Estimates, from a fitted model

ML-estimated incompressibility [GPa]:
Ce<sub>2</sub>Te<sub>2</sub>O<sub>7</sub> | 74
BeTl<sub>4</sub>S<sub>3</sub> | 25
AsNTi<sub>2</sub> | 180
Si0.97Al0.03O1.984H0.019 | 61
tetragonal CeFeIn<sub>5</sub> (P4/mmm) | 74
hexagonal Hf<sub>3</sub>TaAl<sub>8</sub> (P6<sub>3</sub>/mmc) | 120
cubic CrNiRh (Fm-3m) | 200
AgSbRh | 120